# Values estimated by a neural network for possibly hypothetical materials

At the ML-DFT-r2SCAN level, La6Ir3Pd (space group P21/m) shows an unscreened plasma frequency of 1.91 eV.
At the ML-DFT-r2SCAN level, orthorhombic ScSn5Y6 (space group Immm) shows an unscreened plasma frequency of 2.55 eV.
At the ML-DFT-r2SCAN level, orthorhombic RbPd3Te (space group I222) shows an unscreened plasma frequency of 2.71 eV.
According to ML-DFT-r2SCAN, triclinic Sr5CaLa5Co6 (space group P-1) has an unscreened plasma frequency of 1.34 eV.
According to ML-DFT-r2SCAN, triclinic BaSrHfGeIr2N (space group P-1) has an unscreened plasma frequency of 2.96 eV.
At the ML-DFT-r2SCAN level, monoclinic Ca2Mg2Ag5Sb2 (space group P2/m) shows an unscreened plasma frequency of 3.81 eV.
At the ML-DFT-r2SCAN level, Co15GaB16 (space group Cm) shows an unscreened plasma frequency of 1.85 eV.
At the ML-DFT-r2SCAN level, hexagonal TbPdZn (space group P-62m) shows an unscreened plasma frequency of 3.77 eV.
At the ML-DFT-r2SCAN level, orthorhombic MnPt6Cu5 (space group Cmmm) shows an unscreened plasma frequency of 4.70 eV.
According to ML-DFT-r2SCAN, orthorhombic Hf2VIr (space group Ama2) has an unscreened plasma frequency of 2.38 eV.
At the ML-DFT-r2SCAN level, monoclinic Zn2NiCo9 (space group P2_1/m) shows an unscreened plasma frequency of 5.81 eV.
According to ML-DFT-r2SCAN, orthorhombic Ba6Rh5 (space group Immm) has an unscreened plasma frequency of 2.40 eV.
At the ML-DFT-r2SCAN level, Pr2Zr2GaSn2Pt (space group Pmmm) shows an unscreened plasma frequency of 2.87 eV.
At the ML-r2SCAN+U level, cubic Cd2PdRuO6 (space group Fm-3m) shows an unscreened plasma frequency of 1.95 eV.
At the ML-DFT-r2SCAN level, tetragonal SrCu2Ga2 (space group P4/nmm) shows an unscreened plasma frequency of 5.38 eV.
According to ML-DFT-r2SCAN, tetragonal ScZr2As3 (space group P4/nmm) has an unscreened plasma frequency of 4.57 eV.
At the ML-DFT-r2SCAN level, CaAu10V2 (space group Fmmm) shows an unscreened plasma frequency of 3.01 eV.
According to ML-DFT-r2SCAN, monoclinic Zr3ZnIn3 (space group C2/m) has an unscreened plasma frequency of 2.39 eV.
According to ML-r2SCAN+rVV10, cubic Sn4TeS3 (space group Pm-3m) has an unscreened plasma frequency of 1.32 eV.
According to ML-DFT-r2SCAN, orthorhombic La2Rh4GaP3 (space group Pmm2) has an unscreened plasma frequency of 3.08 eV.
At the ML-DFT-r2SCAN level, tetragonal Ba6Ga3Cu5Ni2 (space group P4/mmm) shows an unscreened plasma frequency of 2.44 eV.
According to ML-DFT-r2SCAN, monoclinic Sc3Tl4Te6O (space group C2/m) has an unscreened plasma frequency of 1.61 eV.
At the ML-DFT-r2SCAN level, rhombohedral CaY3Co8 (space group R3m) shows an unscreened plasma frequency of 2.94 eV.
At the ML-DFT-r2SCAN level, monoclinic La2CoCuAl (space group P2_1/m) shows an unscreened plasma frequency of 2.50 eV.
At the ML-DFT-r2SCAN level, Ba2AgGa3Al4 (space group R-3m) shows an unscreened plasma frequency of 3.70 eV.
According to ML-DFT-r2SCAN, rhombohedral Ni9W4 (space group R-3m) has an unscreened plasma frequency of 2.82 eV.
According to ML-r2SCAN+rVV10, hexagonal K6La2Nb3Os3O20 (space group P6/mmm) has an unscreened plasma frequency of 1.07 eV.
At the ML-DFT-r2SCAN level, orthorhombic WLaRuFe (space group Pmmm) shows an unscreened plasma frequency of 3.78 eV.
According to ML-DFT-r2SCAN, orthorhombic La10Tl8Zn4Te3Se4 (space group Imm2) has an unscreened plasma frequency of 1.99 eV.
According to ML-DFT-r2SCAN, Pr4Mg6Ni6Ir (space group Cmmm) has an unscreened plasma frequency of 2.88 eV.
At the ML-r2SCAN+rVV10 level, trigonal BaMgPd (space group P3m1) shows an unscreened plasma frequency of 3.53 eV.
At the ML-r2SCAN, from the Fermi surface level, rhombohedral ZrTi3ZnCoRu (space group R3m) shows a mean free-carrier plasma frequency ωpl of 2.48 eV.